Estimates, from a fitted model

ML-estimated Debye temperature [kelvin]:
Ni3PdO: 329
TlTe8Mo6: 158
La0.25Y0.75H1.9: 436
Gd3Ga4Ge4: 277
GdBi2Pd2: 156
Ca4As2Se: 311
Fe(AsS2)2: 255
Fe2S: 369
NaSrIn3: 197
TlSe2Br2: 121
ErBa: 130
Ba0.23K0.77SbO3: 459